ML-r2SCAN with HSE06 band edges gives TaMoN on top of InGaP$_{2}$(110) (remark: this method failed a lab check) a barrier height Φ$_{Bn}$ of 0.78 eV.

ML-r2SCAN with HSE06 band edges gives ditungsten boride on top of zinc oxide (10$\bar{1}$0) (remark: this method failed a lab check) a barrier height Φ$_{Bn}$ of -0.10 eV.

ML-r2SCAN with HSE06 band edges gives LaPt$_{5}$ on top of CdZnTe$_{2}$(110) (remark: this method failed a lab check) a barrier height Φ$_{Bn}$ of 0.55 eV.

ML-r2SCAN with HSE06 band edges gives zirconium trialuminide on top of 4H-SiC(000$\bar{1}$) (remark: this method failed a lab check) a barrier height Φ$_{Bn}$ of 2.33 eV.

ML-r2SCAN with HSE06 band edges gives zirconium monoarsenide on top of 4H-SiC(000$\bar{1}$) (remark: this method failed a lab check) a barrier height Φ$_{Bn}$ of 1.34 eV.

ML-r2SCAN with HSE06 band edges gives ScB12 on Ga2AsSb(001) (remark: this method failed a lab check) a barrier height Φ$_{Bn}$ of 0.03 eV.

ML-r2SCAN with HSE06 band edges predicts that scandium monoselenide on top of cadmium selenide (0001) (remark: this method failed a lab check) has a barrier height Φ$_{Bn}$ of -0.35 eV.

ML-r2SCAN with HSE06 band edges predicts that TaMoN on top of AlGaAs$_{2}$(001) (remark: this method failed a lab check) has a barrier height Φ$_{Bn}$ of 0.93 eV.

ML-r2SCAN with HSE06 band edges gives Ni3Ge on N-terminated diamond(110) (remark: this method failed a lab check) a barrier height Φ$_{Bn}$ of 2.50 eV.

ML-r2SCAN with HSE06 band edges gives erbium dihydride on top of SiGe(001) (remark: this method failed a lab check; 4f levels left out) a barrier height Φ$_{Bn}$ of 0.33 eV.

ML-r2SCAN with HSE06 band edges gives Mo3Os on Ge(110) (remark: this method failed a lab check) a barrier height Φ$_{Bn}$ of 0.56 eV.

ML-r2SCAN with HSE06 band edges predicts that erbium bismuthide on top of silicon(110), with H segregated at the interface (remark: this method failed a lab check; 4f levels left out) has a barrier height Φ$_{Bn}$ of 0.51 eV.

ML-r2SCAN with HSE06 band edges gives MgB2 on Si(001), with segregated Te (remark: this method failed a lab check) a barrier height Φ$_{Bn}$ of 0.34 eV.

ML-r2SCAN with HSE06 band edges gives HfIr$_{3}$ on top of gallium nitride (10$\bar{1}$0) (remark: this method failed a lab check) a barrier height Φ$_{Bn}$ of 1.14 eV.

ML-r2SCAN with HSE06 band edges predicts that Ni$_{5}$Ga$_{3}$ on top of aluminum nitride (000$\bar{1}$) (remark: this method failed a lab check) has a barrier height Φ$_{Bn}$ of 2.96 eV.

ML-r2SCAN with HSE06 band edges gives Rh3Se8 on InGaAs2(110) (remark: this method failed a lab check) a barrier height Φ$_{Bn}$ of -0.02 eV.

ML-r2SCAN with HSE06 band edges predicts that molybdenum monoboride on top of α-Ga$_{2}$O$_{3}$(0001) (remark: this method failed a lab check) has a barrier height Φ$_{Bn}$ of 0.58 eV.

ML-r2SCAN with HSE06 band edges gives Zr$_{2}$Pd on top of silicon(111) (remark: this method failed a lab check) a barrier height Φ$_{Bn}$ of 0.30 eV.

ML-r2SCAN with HSE06 band edges gives ScRu on ZnO(000-1) (remark: this method failed a lab check) a barrier height Φ$_{Bn}$ of -0.09 eV.

ML-r2SCAN with HSE06 band edges predicts that CoGa$_{3}$ on top of boron phosphide (110) (remark: this method failed a lab check) has a barrier height Φ$_{Bn}$ of 1.42 eV.

ML-r2SCAN with HSE06 band edges gives TiOs on top of 3C-SiC(001) (remark: this method failed a lab check) a barrier height Φ$_{Bn}$ of 0.35 eV.

ML-r2SCAN with HSE06 band edges gives zirconium diboride on top of SiGe(001) (remark: this method failed a lab check) a barrier height Φ$_{Bn}$ of 0.59 eV.

ML-r2SCAN with HSE06 band edges gives dicopper antimonide on top of 4H-SiC(000$\bar{1}$) (remark: this method failed a lab check) a barrier height Φ$_{Bn}$ of 1.90 eV.

ML-r2SCAN with HSE06 band edges predicts that LaCu2 on ZnO(10-10) (remark: this method failed a lab check) has a barrier height Φ$_{Bn}$ of -0.32 eV.